| crystal | space group | theory | permittivity at 633 nm (ε1) |
|---|---|---|---|
| hexagonal CsMo₃S₃ (cesium molybdenum sulfide) | No. 176 | ML-r²SCAN | 14.0 |
| tetragonal Sr₆Ca₂Sn₄Bi₉P₃Pd₁₆ | No. 129 | ML-r²SCAN+rVV10 | -3.7 |
| LaYAgZr | Pmm2 | ML-r²SCAN | -7.2 |
| tetragonal Cu-Fe-Zn compound Cu₅FeZn₄ | No. 123 | ML-r²SCAN | -13.4 |
| tetragonal ordered Ca₃In₀.₅Ga₀.₅ | No. 139 | ML-r²SCAN | -9.4 |
| monoclinic ordered GeSe₀.₂Te₀.₈ | No. 12 | ML-r²SCAN | -20.4 |
| orthorhombic Sc₂Ru₂P (scandium ruthenium phosphide) | No. 71 | ML-r²SCAN | 3.9 |
| tetragonal Ti-Nb-Ru compound Ti₂NbRu | No. 123 | ML-r²SCAN | 3.3 |
| orthorhombic Mg-Pt-In compound Mg₅Pt₆In | No. 58 | ML-r²SCAN | -8.1 |
| YPd2Pt3 | P6/mmm | ML-r²SCAN | -9.5 |
| Zr4PdAg3 | P4/mmm | ML-r²SCAN | -6.9 |
| tetragonal Ta₂HfAlO (tantalum hafnium aluminum oxide) | No. 123 | ML-r²SCAN | 2.4 |
| orthorhombic YCu₂GaSi (yttrium copper gallium silicide) | No. 26 | ML-r²SCAN | 1.3 |
| Mg4Ni15In | P4/mmm | ML-r²SCAN | -10.7 |
| tetragonal Y-Pd-Sn-Ga compound Y₂Pd₄SnGa₃ | No. 115 | ML-r²SCAN | -8.9 |
| monoclinic Nd₂Nb₂N₅ (neodymium niobium nitride) | No. 12 | ML-r²SCAN | 8.8 |
| tetragonal Ca-Mg-In compound CaMg₂In₇ | No. 139 | ML-r²SCAN | -27.1 |
| tetragonal Hf-Al-Ta compound HfAl₂Ta | No. 123 | ML-r²SCAN | -3.8 |
| Ga2GeBi | I-42d | ML-r²SCAN+rVV10 | 3.3 |
| La3Mn3Zn3Ir7 | Cmcm | ML-r²SCAN | -1.1 |
| tetragonal V-Pt-In compound VPt₉In₂ | No. 123 | ML-r²SCAN | -2.4 |
| triclinic Al-Hf-Ni compound Al₂HfNi | No. 2 | ML-r²SCAN | 2.6 |
| rhombohedral In-Mg-Al compound In₂Mg₃Al₆ | No. 166 | ML-r²SCAN | -42.1 |
| trigonal Y-Sr-Au-Zn compound YSrAu₂Zn₂ | No. 164 | ML-r²SCAN | -9.2 |
| trigonal Sr-Pd-Ga compound SrPd₂Ga₃ | No. 164 | ML-r²SCAN | -8.8 |
| Ba4GeSb | Pnma | ML-r²SCAN+rVV10 | 8.0 |
| tetragonal Sc-Hf-Pd compound ScHf₃Pd₁₂ | No. 123 | ML-r²SCAN | 26.0 |
| tetragonal La-Pt-Ag-Zn compound La₂Pt₃AgZn₄ | No. 115 | ML-r²SCAN | -7.5 |
| cubic Ca-La-Pd-In compound CaLaPdIn | No. 216 | ML-r²SCAN | 2.3 |
| Ca2Zn4Cu4As4RuO | I4/mmm | ML-r²SCAN | 6.8 |
| orthorhombic Ta₃NiB₃ (tantalum nickel boride) | No. 63 | ML-r²SCAN | 3.6 |
| tetragonal Ta-Ti-Mn-Al compound TaTi₇Mn₃Al₂₅ | No. 99 | ML-r²SCAN | 6.1 |